Surrogate-model predictions

Q: What does ML-estimated r2SCAN+rVV10 give for CsCl-type NdZn(111) with a cubic LaB6(111) overlayer?
A: The work of interfacial separation is 2.18 J m-2.

Task: estimate the ML-estimated r2SCAN+rVV10 result for P63/mmc Ti2AlN(0001) on Pnma HfSi(210).
Answer: work of interfacial separation 3.9 J m-2

Q: What does ML-estimated r2SCAN+rVV10 give for P-3m1 Tm2O2S(0001) on P63mc ZnS(10-10) [4H polytype]?
A: The work of interfacial separation is 0.8 J m-2.

Q: What does ML-estimated r2SCAN+rVV10 give for cubic Fe(110) with a hexagonal Ti2InN(0001) overlayer?
A: The work of interfacial separation is 5.19 J m-2.

Task: estimate the ML-estimated r2SCAN+rVV10 result for Pm-3m BaZrO3(110) on Fm-3m NaBr(110).
Answer: work of interfacial separation 1.02 J m-2

Task: estimate the ML-estimated r2SCAN+rVV10 result for cubic LaCd(111) with a cubic Ti2C(111) overlayer.
Answer: work of interfacial separation 2.52 J m-2

Q: What does ML-estimated r2SCAN+rVV10 give for hexagonal Ti5Si3(10-11) with a hexagonal MgB2(10-11) overlayer?
A: The work of interfacial separation is 3.12 J m-2.

Q: What does ML-estimated r2SCAN+rVV10 give for orthorhombic ScSi(001) with a tetragonal MnIr(112) overlayer?
A: The work of interfacial separation is 3.78 J m-2.

Q: What does ML-estimated r2SCAN+rVV10 give for cubic ScAl3(100) with an orthorhombic Ti6Ge5(010) overlayer?
A: The work of interfacial separation is 2.51 J m-2.

Q: What does ML-estimated r2SCAN+rVV10 give for orthorhombic PbO(100) with a rhombohedral NaRhO2(0001) overlayer?
A: The work of interfacial separation is 0.49 J m-2.

Q: What does ML-estimated r2SCAN+rVV10 give for Cu(111) on Si2N2O(010) (sinoite structure) (remark: this method failed its lab check)?
A: The work of separation (WoS) is 1.77 J m-2.

Q: What does ML-estimated r2SCAN+rVV10 give for rhombohedral ZnTiO3(0001) with a rhombohedral Fe2O3(0001) overlayer?
A: The work of interfacial separation is 1.84 J m-2.

Task: estimate the ML-estimated r2SCAN+rVV10 result for hexagonal TaSi2(10-10) with a WC-type ZrTe(11-20) overlayer.
Answer: work of interfacial separation 2.55 J m-2

Task: estimate the ML-estimated r2SCAN+rVV10 result for monoclinic Ga4GeO8(001) with a zircon-type ZrSiO4(110) overlayer.
Answer: work of interfacial separation 1.72 J m-2

Q: What does ML-estimated r2SCAN+rVV10 give for Pm-3m CoGa(110) on F-43m VFeSb(100) (remark: this method failed a lab check: work of separation)?
A: The work of interfacial separation is 2.35 J m-2.

Q: What does ML-estimated r2SCAN+rVV10 give for Nb-terminated Nb2AlC(0001) covered by Ir(111) (remark: this method has passed no lab check, and failed one on pairs that react)?
A: The work of separation (WoS) is 6.22 J m-2.